These notes report only estimates from a machine-learned model of what the named methods would give, not calculations or measurements. Some random noise has been added.

Note on a pair of adjacent defects in GaAs comprising the Zr interstitial and the Pd-on-Ga substitution: defect-pair binding energy (all species neutral, positive for attraction) with ML-predicted HSE06 is 2.2 eV.
Note that the ML-predicted HSE06 pair binding energy (energy of the isolated neutral defects minus that of the neutral pair) for vanadium occupying one Sn site adjacent to Ge occupying one Sn site in litharge-type SnO is 0.1 eV.
For the nearest-neighbour pair of the Ag interstitial and the O_Ge substitutional defect in SiGe, ordered as zinc blende (the real alloy is random) (remark: all defects neutral), we find the ML-predicted HSE06 pairwise binding energy to be 1.5 eV.
For reference, the ML-predicted r2SCAN relaxed interfacial work of separation for the Ru(0001)/Hf-ended aluminium diboride-type HfB2(0001) interface after the addition of 6.7 atoms/nm² of Al (remark: not checked against measurements) is about 3.2 J/m2.
Modelling the nearest-neighbour pair of the O_i defect and Re at a site normally held by Si in 3C-SiC with ML-predicted HSE06, one finds that the pairing energy (isolated neutral defects minus neutral pair, positive if bound) is 1.2 eV.
[ML-predicted HSE06] The defect-pair binding energy for a defect pair in La2O3 with P on the La sublattice next to the La monovacancy (remark: all defects neutral) is about 4.5 eV.
As for the Cl interstitial at the interface that Si(110) forms with Ti2Cu3 (remark: an idealized interface), the segregation energy per atom (most stable interface position minus a position inside the semiconductor) with ML-predicted r2SCAN comes out at -3.9 eV.
When CeO2 containing the P-on-O substitution and a single Sc interstitial as nearest neighbours is treated with ML-predicted HSE06, the pairing energy (isolated neutral defects minus neutral pair, positive if bound) is 2.4 eV.
Question: For the amorphous La0.6Sc0.4O1.5/SiGe(001) heterointerface hosting interstitial H (remark: an idealized interface; a learned potential made the glass), what is the interface segregation energy in ML-predicted r2SCAN? Answer: -0.50 eV.
Based on ML-predicted r2SCAN, the segregation energy (best interface site versus semiconductor bulk, negative values favour pile-up) for the Au_i defect at an interface site in the amorphous TaYO4/Si(001) stack (remark: an idealized interface; a learned potential made the glass) is estimated at -2.3 eV.
Q: What is the ML-predicted r2SCAN interfacial segregation energy (energy at the preferred interface site, taking the semiconductor interior as zero) for one Cl atom in an interstitial position at the Zr3Si2/Ge(110) interface (remark: an idealized interface)? A: -3.03 eV.
In the case of SiGe, ordered as zinc blende (the real alloy is random) containing a vacancy on the Ge sublattice and a single Co atom replacing Ge as nearest neighbours, the binding energy (drop in energy from two distant neutral defects to one neutral pair) from ML-predicted HSE06 is about -0.01 eV.
We report the ML-predicted r2SCAN+rVV10 work of separation (relaxed separated slabs minus the joined interface, per unit area, with the impurity on its preferred side) for a film of Al(111) on CrB-type VB(101) with a sheet density of 4.4e14 Cl atoms per cm² at the interface (remark: this method has passed no lab check, and failed one on pairs that react) as 1.52 J/m².
In the ML-predicted HSE06 description of a defect pair in 4H-SiC with Bi occupying one Si site next to a single Bi atom replacing C (remark: all defects neutral), the pairwise binding energy is -0.2 eV.
For the Ta(110)/corundum-type Al2O3(11-20) interface after the addition of 2.8e14 S atoms per square centimetre (remark: this method failed a lab check: a work of adhesion's change between two substrates), we find the ML-predicted r2SCAN+rVV10 relaxed separation work (lower of the values for leaving the impurity on the film or on the substrate) to be 1.35 J/m².
